Learned estimates of DFT results for real and hypothetical materials (not first-principles results).

We ran ML-r2SCAN+rVV10 on amorphous In51Si36Mn13 oxide (remark: a learned potential made the glass) and found that its elastic modulus is 86 GPa.
We ran ML-RPBE on an ordered ZnTe$_{0.25}$Se$_{0.75}$(010) slab in Pmm2 and found that its RPBE adsorption energy of O is 2.0 eV.
We ran ML-r2SCAN+rVV10 on Co(0001) on LiCl(110) (rock salt structure) (remark: this method failed a lab check) and found that its interfacial cleavage energy is 0.6 J m⁻².
When Ba$_3$Al$_3$Ge$_2$TaO$_{14}$ in P321 is calculated with ML-r2SCAN, the elastic shear modulus is 51 GPa.
When an aluminum substitutional on nickel in NiGeO$_3$ in Pbca (in the growth that favours it most) is calculated with ML-r2SCAN with HSE06 band edges (remark: further charges may be stable), the formation energy (E$_F$ = E$_g$/2) is 0.0 eV.
We ran ML-r2SCAN on a Ti$_2$VMn$_5$B$_2$(211) slab in P4/mbm and found that its vacuum work function is 4.1 eV.
When ScAlTe$_3$ in Pm is calculated with ML-r2SCAN+rVV10, the formation energy from the elements is -1.0 eV atom⁻¹.
We ran ML-r2SCAN on a dilute Au solute in Hf in P63/mmc and found that its dissolution energy from the elemental solute is -0.5 eV.
When the BiSc$_{0.5}$Al$_{0.5}$O$_3$/BaSnO$_3$ heterojunction, pseudomorphic on BaSn$_{0.75}$Ge$_{0.25}$O$_3$(001) is calculated with an ML model of a dielectric-dependent hybrid + SOC (remark: this method failed a lab check), the conduction band offset (BaSnO$_3$ relative to BiAl$_{0.5}$Sc$_{0.5}$O$_3$) is -1.1 eV.
We ran ML-r2SCAN on the ZrO$_2$/NIr interface (remark: a learned potential made the glass) and found that its work of adhesion W$_{ad}$ for rigid separation is 2.1 J m⁻².
We ran ML-r2SCAN on TiZr$_2$C$_3$ in P-3m1 (remark: without LO-TO splitting) and found that its top zone-centre optical mode is 684 1/cm.
When KY$_2$ThSb$_2$Te$_2$ in R3m is calculated with ML-r2SCAN+rVV10, the elastic shear modulus is 26 GPa.
We ran ML-r2SCAN on a PdTi$_2$AsSe$_2$(10-17) slab in R-3m and found that its surface formation energy is 0.5 J m⁻².
We ran ML-r2SCAN on a neutral vacant platinum site in Pt$_2$Sc in P-62m (Pt-rich) and found that its E$_f$ is 1.1 eV.
When LaHfMg$_2$Cu$_2$O$_6$ in C2 is calculated with ML-r2SCAN (remark: without LO-TO splitting), the top zone-centre optical mode is 706 1/cm.
When YVO$_4$(100) with a Cu(001) overlayer is calculated with ML-r2SCAN+rVV10 with HSE06 band edges, the n-type Schottky barrier height is 0.3 eV.